ML estimates for possibly hypothetical materials.

Task: estimate the ML-HSE result for a (101̄1) slab of lutetium trihydride (LuH₃) (#165) (from the bulk band edges).
Answer: EA 3.92 eV

Q: What does ML-HSE give for a (100) slab of Ba₄AsNSe (#107) (from the bulk band edges)?
A: The EA is 1.56 eV.